ML-HSE06 on a learned potential's paths gives potassium interstitial migration in K2PtBr4 in P4/mmm (ion charge: 1, path: the easiest) a migration barrier of 0.40 eV.

ML-r2SCAN on a learned potential's paths predicts that oxygen diffusion via vacancies in Zn3Sc2O5S in P4/mmm (ion charge: -2, path: the easiest) has a migration barrier of 0.76 eV.

ML-r2SCAN on a learned potential's paths gives oxygen diffusion via vacancies in GdV2O4 in Pnma (ion charge: -2, path: the easiest) a migration barrier of 0.95 eV.

ML-r2SCAN+rVV10 on a learned potential's paths predicts that Ag migration by the interstitial mechanism in Ag2ZnGeTe4 in I-4 (path: the easiest) has a migration barrier of 0.19 eV.

ML-HSE06 on a learned potential's paths gives Cu migration by the interstitial mechanism in LaCuO2 in R-3m (charge: 1, path: the easiest) a migration barrier of 0.54 eV.

ML-r2SCAN on a learned potential's paths predicts that Zn migration by the vacancy mechanism in YZn2 in Imma (path: the easiest) has a migration barrier of 0.55 eV.

ML-r2SCAN on a learned potential's paths predicts that sodium interstitial migration in NaTa3O8 in C2/c (ion charge: 1, path: the easiest) has a migration barrier of 0.67 eV.

ML-HSE06 on a learned potential's paths predicts that calcium diffusion via vacancies in Ca2PN3 in Cmce (ion charge: 3, path: the easiest) has a migration barrier of 1.25 eV.

ML-HSE06 on a learned potential's paths gives selenium interstitial migration in ordered Cd0.2Mg0.8Se in R3m (path: the easiest) a migration barrier of 0.41 eV.

ML-HSE06 on a learned potential's paths gives potassium diffusion via vacancies in K2LiScP2 in Ibam (ion charge: 3, path: the easiest) a migration barrier of 0.45 eV.

ML-HSE06 on a learned potential's paths gives barium interstitial migration in CsBa2Y2TlB2O9 in P-1 (ion charge: 2, path: the easiest) a migration barrier of 0.57 eV.

ML-r2SCAN on a learned potential's paths gives silver interstitial migration in Ag3Sn6As in P-3m1 (path: the easiest) a migration barrier of 0.25 eV.

ML-r2SCAN on a learned potential's paths predicts that zinc diffusion via vacancies in chalcopyrite ZnSiN2 (ion charge: 2, path: the easiest) has a migration barrier of 0.97 eV.

ML-r2SCAN on a learned potential's paths gives magnesium diffusion via vacancies in MgTeO3 in R3c (ion charge: 2, path: the easiest) a migration barrier of 2.12 eV.

ML-r2SCAN on a learned potential's paths predicts that strontium interstitial migration in SrMoO4 in P321 (ion charge: 2, path: the easiest) has a migration barrier of 0.27 eV.

ML-r2SCAN on a learned potential's paths gives yttrium diffusion via vacancies in Y4B in R-3m (path: the easiest) a migration barrier of 0.60 eV.

ML-r2SCAN on a learned potential's paths predicts that Zn migration by the interstitial mechanism in Zn3Pd in Ima2 (path: the easiest) has a migration barrier of 0.04 eV.

ML-r2SCAN on a learned potential's paths gives N migration by the vacancy mechanism in Y5Si4N9 in F-43m (charge: -3, path: the easiest) a migration barrier of 2.15 eV.

ML-r2SCAN on a learned potential's paths predicts that germanium diffusion via vacancies in NdRhGe2 in Cmcm (path: the easiest) has a migration barrier of 1.15 eV.

ML-HSE06 on a learned potential's paths predicts that tellurium interstitial migration in Gd2Te3 in P-4m2 (ion charge: 2, path: the easiest) has a migration barrier of 0.24 eV.

ML-HSE06 on a learned potential's paths gives oxygen diffusion via vacancies in gadolinium aluminum garnet (Gd3Al5O12) (ion charge: -2, path: the easiest) a migration barrier of 0.81 eV.

ML-HSE06 on a learned potential's paths gives cadmium diffusion via vacancies in Ag2CdSiS4 in P2221 (ion charge: 1, path: the easiest) a migration barrier of 0.63 eV.

ML-HSE06 on a learned potential's paths gives vanadium diffusion via vacancies in Ra3Ta2VO9 in P-3m1 (ion charge: 3, path: the easiest) a migration barrier of 2.83 eV.

ML-r2SCAN on a learned potential's paths predicts that cobalt diffusion via vacancies in Co20Ga3B6 in Fm-3m (path: the easiest) has a migration barrier of 1.60 eV.